Task: estimate the ML-r2SCAN+U result for Cu₂NiSeO₆ (I2₁2₁2₁).
Answer: E(next same-spin CB) − E(lowest CB) 0.05 eV

Task: estimate the ML-r2SCAN+U result for SrV2O4 (P1).
Answer: E(next same-spin CB) − E(lowest CB) 0.04 eV

Task: estimate the ML-r2SCAN meta-GGA result for LiAlCr₄S₈ (F4̄3m).
Answer: E(next same-spin CB) − E(lowest CB) 0.21 eV

Task: estimate the ML-r2SCAN+rVV10 result for Cs2CuHgBr6 (I4/mmm).
Answer: E(next same-spin CB) − E(lowest CB) 1.70 eV

Task: estimate the ML-r2SCAN meta-GGA result for Li2MgRuS4 (P2/m).
Answer: E(next same-spin CB) − E(lowest CB) 0.10 eV

Task: estimate the ML-r2SCAN meta-GGA result for K7La4Pu4AmO24 (Fm-3m).
Answer: E(next same-spin CB) − E(lowest CB) 0.02 eV

Q: What does ML-r2SCAN meta-GGA give for Hf3Be6Co2F28 (P-4n2)?
A: The E(next same-spin CB) − E(lowest CB) is 0.01 eV.

Task: estimate the ML-r2SCAN+U result for LiCrGeO4 (P4322).
Answer: E(next same-spin CB) − E(lowest CB) 0.04 eV

Q: What does ML-r2SCAN+U give for Zn₃MgMn₄O₁₂ (Im3̄)?
A: The E(next same-spin CB) − E(lowest CB) is 0.13 eV.

Q: What does ML-r2SCAN+U give for Mg₂TaVO₆ (P2₁/m)?
A: The E(next same-spin CB) − E(lowest CB) is 0.09 eV.

Q: What does ML-r2SCAN+rVV10 give for CaEuI₄ (P2/m)?
A: The E(next same-spin CB) − E(lowest CB) is 0.18 eV.

Q: What does ML-r2SCAN+U give for Ba₅V₄FeO₁₄ (C222)?
A: The E(next same-spin CB) − E(lowest CB) is 0.03 eV.